Estimates, from a fitted model

For each compound: ML-estimated band gap [eV]; ML-estimated modulus of rigidity [GPa]; ML-estimated Debye temperature θ_D [kelvin]
As2KSbSe6 is 1.5, 9.7, 150
TlBiSe2O8 (P-1) is 3.4, 21.0, 230
Mo0.95W0.05Se2 is 1.5, 34.1, 250
YbAsSe4 is 1.1, 14.6, 180
Fe2Se2O7 is 2.4, 27.9, 340
Dy0.8Er0.2S2 (Pnma) is 2.0, 42.4, 300
Ca2LaH7Pd is 1.4, 34.7, 390
Rb2PdP2O6 is 3.1, 16.3, 260
Na2MnSn3S8 is 1.7, 16.6, 240
Ti0.2Ag1.8TeS3 is 1.5, 11.5, 170
SnAl2S5 is 2.6, 28.0, 330
Ba3Sr3.75Ca0.25Au3O9F5 is 2.5, 34.5, 280
ZnB2Se4 is 3.1, 40.0, 320
Li2NiGe3S8 (Fd-3m) is 1.9, 23.6, 320
RbS2Tl is 2.2, 11.9, 160
Mg3Cu2PtI6Br6 is 1.7, 8.2, 140
FeLa2S4 is 1.2, 31.9, 290
BaSrMgAs2 is 1.4, 26.6, 250
La2Te3Ge is 0.66, 26.6, 220
Pb0.9Sn0.1S is 0.51, 28.1, 200
NaYb0.25In0.75I4O12 is 3.8, 18.1, 240
Ca10Hf3SnPt6O30 is 2.3, 74, 430
La0.92Y0.08H3 is 2.0, 41.9, 400
LiNdSiTe4 is 1.2, 14.2, 180